Rough figures, taken from calculations and perturbed at random

approximate r2SCAN run on AlAs in F-43m, C migration by the interstitial mechanism, zinc-blende, charge 0, unpaired electrons: 2 (remark: The search reached its limit of time before it had tried every likely hop, so a lower path is likelier than usual; If the spin changes on the way, to 0 unpaired electrons, the barrier in r2SCAN could be as low as 0.93 eV; If the spin changes on the way, to 0 unpaired electrons, the barrier in HSE06 could be as low as 0.80 eV) finished: migration barrier in all three dimensions = 1.84 eV
approximate HSE06 run on LaAlO₃ in R3̄c, Zr diffusing interstitially, rhombohedral, 2+ charge state, unpaired electrons: 2 (remark: In HSE06 the form with 0 unpaired electrons is 0.20 eV lower, and its own barrier is 2.22 eV) finished: migration barrier in all three dimensions = 1.9 eV
approximate HSE06 run on Si₃N₄ in P6₃/m, H diffusing interstitially, β-phase, 1+ charge state finished: migration energy barrier along the [0 0 1] direction = 1.5 eV
approximate r2SCAN run on Ru in P6₃/mmc, vacancy-mediated Zr diffusion on the Ru sublattice, hcp finished: migration barrier in all three dimensions = 2.59 eV